# A fitted model's guesses

[ML-r2SCAN] PuFe6Ga6 (Immm, orthorhombic): worst-axis resistivity scaling figure of merit ρ_0 × λ = 28.1 ×10⁻¹⁶ Ω m²
[ML-r2SCAN] NiBiSn2 (C2/m, monoclinic): worst-axis resistivity scaling figure of merit ρ_0 × λ = 21.2 ×10⁻¹⁶ Ω m²
[ML-r2SCAN] Sr4Ti5Cu10Pd5 (P2/m): worst-axis resistivity scaling figure of merit ρ_0 × λ = 45.0 ×10⁻¹⁶ Ω m²
[ML-r2SCAN] Zn2In4PtRh (P4/mmm): worst-axis resistivity scaling figure of merit ρ_0 × λ = 14.3 ×10⁻¹⁶ Ω m²
[ML-r2SCAN] Y2Zn13Ga4CoNi2Pt (C2/c, monoclinic): worst-axis resistivity scaling figure of merit ρ_0 × λ = 30.4 ×10⁻¹⁶ Ω m²
[ML-r2SCAN] SnNi8Mg3 (P3m1): worst-axis resistivity scaling figure of merit ρ_0 × λ = 15.1 ×10⁻¹⁶ Ω m²
[ML-r2SCAN] Bi4PdZn3 (P-1, triclinic): worst-axis resistivity scaling figure of merit ρ_0 × λ = 28.5 ×10⁻¹⁶ Ω m²
[ML-r2SCAN] Ba5Ca4Mg (P4/mmm, tetragonal): worst-axis resistivity scaling figure of merit ρ_0 × λ = 73 ×10⁻¹⁶ Ω m²
[ML-r2SCAN] Mg3Ag4Si4 (Immm): worst-axis resistivity scaling figure of merit ρ_0 × λ = 22.2 ×10⁻¹⁶ Ω m²
[ML-r2SCAN] Fe4Co4NiGe3 (P3m1, trigonal): worst-axis resistivity scaling figure of merit ρ_0 × λ = 13.8 ×10⁻¹⁶ Ω m²
[ML-r2SCAN] HfBiSb (Cm): worst-axis resistivity scaling figure of merit ρ_0 × λ = 69 ×10⁻¹⁶ Ω m²
[ML-r2SCAN] Y3IrPtAl2Sn2 (Amm2, orthorhombic): worst-axis resistivity scaling figure of merit ρ_0 × λ = 31.4 ×10⁻¹⁶ Ω m²